Machine-learning estimates for real and hypothetical materials (not first-principles results).

ML-r²SCAN+rVV10 with HSE06 band edges predicts that Sr-site La in GeLi3SiSr3Te4 (space group P2_1, #4) (remark: further charges may be stable) has a (+/0) donor level above the valence band of 1.08 eV.
ML-HSE predicts that an As-on-Be antisite in As2BeSn (space group I-42d, #122) (remark: further charges may be stable) has a (+/0) donor level above the valence band of 1.00 eV.
ML-r²SCAN with HSE06 band edges predicts that Ba-site Tm in Ba6O8Ti (space group Fm-3m, #225) (remark: further charges may be stable; 4f levels left out) has a (+/0) donor level above the valence band of 3.22 eV.
ML-HSE predicts that Se-site F in B4Ba2Se13 (space group P2_1/c, #14) (remark: further charges may be stable) has a (+/0) donor level above the valence band of 0.71 eV.
ML-HSE gives W on Ta's site in Ta2Ni3S8 (space group Pbam) (remark: further charges may be stable) a (+/0) donor level above the valence band of 0.89 eV.
ML-HSE gives La-site Zr in B4BaLa2O10 (space group P2_1/c, #14) (remark: further charges may be stable) a (+/0) donor level above the valence band of 4.98 eV.
ML-DD-RSH-CAM gives a vacant S site in strontium trisulfide (space group P-42_1m, #113) (remark: further charges may be stable) a (+/0) donor level above the valence band of 0.43 eV.
ML-r²SCAN with HSE06 band edges predicts that a Sr-on-Cu antisite in ClCuO2Sr2 (space group R-3m, #166) (remark: further charges may be stable) has a (+/0) donor level above the valence band of 3.46 eV.
ML-r²SCAN with HSE06 band edges gives Mg vacancy in Cu3Mg2TaO6 (space group P63/mcm) (remark: further charges may be stable) a (+/0) donor level above the valence band of 0.16 eV.
ML-r²SCAN with HSE06 band edges gives O-site N in O8Sr2Zr3 (space group C2/m, #12) (remark: further charges may be stable) a (+/0) donor level above the valence band of 1.55 eV.
ML-HSE gives a native Si interstitial in HeSi (space group Fd-3m, #227) (remark: further charges may be stable) a (+/0) donor level above the valence band of 1.25 eV.
ML-r²SCAN with HSE06 band edges predicts that Sn-site Sb in Ca3OSn (space group Pm-3m, #221) (remark: further charges may be stable) has a (+/0) donor level above the valence band of 0.35 eV.
ML-r²SCAN with HSE06 band edges predicts that Al-site Mn in C54 Al2Ru (remark: further charges may be stable) has a (+/0) donor level above the valence band of 0.07 eV.
ML-r²SCAN with HSE06 band edges predicts that O-site Te in scandium arsenate (space group I4_1/a, #88) (remark: further charges may be stable) has a (+/0) donor level above the valence band of 2.79 eV.
ML-HSE gives a vacant O site in AgO8ScW2 (space group P2/c, #13) (remark: further charges may be stable) a (+/0) donor level above the valence band of 2.45 eV.
ML-r²SCAN with HSE06 band edges gives O-site N in zinc orthotitanate (space group P4_322, #95) (remark: further charges may be stable) a (+/0) donor level above the valence band of 1.19 eV.